Read every value below as a machine-learned estimate of what the stated method would give, not as a calculation or measurement. Some random noise has been added.

Surrogate HSE E_bind (positive means attraction) for neutral defects for C on Ge's site next to Cr on Si's site in zinc-blende SiGe (F-43m, an ordered alloy): about 1.05 eV.
Estimated segregation energy per atom (most stable interface position minus a position inside the semiconductor) for one Na atom in an interstitial position at the WP2 (relaxed from COD 1537273)/Si(111) interface (remark: an idealized interface) (surrogate r²SCAN): about -1.7 eV.
At the surrogate HSE level, the binding energy for neutral defects (> 0 is attractive) for P on O's site next to interstitial Mo in anatase TiO2 (I41/amd) is 2.5 eV.
We report the surrogate r²SCAN separation energy per unit area (after relaxation, impurity kept on the side that minimizes the energy) for the TiN(001)/Zr-terminated ZrB2(0001) (aluminium diboride type) stack with Ti at a dose of 6.7e14 cm^-2 between the layers (remark: not checked against measurements) as 2.12 J m⁻².
The surrogate r²SCAN+rVV10 functional places the impurity-modified work of separation for Cu(111)/Li2SiO3(100) (lithium metasilicate type) with 6.7 B atoms per square nanometre between film and substrate (remark: this method failed a lab check: a work of adhesion's change between two substrates) at 1.1 J m⁻².
If surrogate r²SCAN is used for a layer of Ag(111) on a substrate of MoB2(01-12) (rhombohedral MoB2 type) with O at an areal density of 13.9 nm^-2 sandwiched between them (remark: not checked against measurements), the resulting interfacial work of separation is about 0.97 J m⁻².
Evaluating the separation energy per unit area (after relaxation, impurity kept on the side that minimizes the energy) for Cu(111) bonded to HfGeO4(001) (scheelite type) with 9.9e14 Cl atoms per square centimetre in between (remark: not checked against measurements) with surrogate r²SCAN gives 0.1 J m⁻².
The value we adopt for the surrogate HSE binding energy E_b (neutral defects, positive = bound) of a Si(P)-W(i) pair in ZB indium phosphide is 2.25 eV.
